Values estimated by a neural network for known or invented materials (not first-principles results)

When an Al0.8125In0.1875As/Ga0.3125Al0.6875Sb heterostructure grown on Ge(001) is calculated with ML-HSE06 + spin-orbit coupling (remark: this method failed a lab check), the VBO (In0.1875Al0.8125As − Al0.6875Ga0.3125Sb) is -1.25 eV.